praseodymium copper oxide (PrCuO2) in P6_3/mmc, #194 by ML-r2SCAN → directionally averaged lattice thermal conductivity κ_l at 300 K for a monoisotopic composition (Peierls–Boltzmann equation, r2SCAN) 15.0 W m-1 K-1
Cs8GeSb4 in Fd-3m, #227, temperature: 300 by ML-r2SCAN → directionally averaged lattice thermal conductivity κ_l at 300 K for a monoisotopic composition (Peierls–Boltzmann equation, r2SCAN) 0.35 W m-1 K-1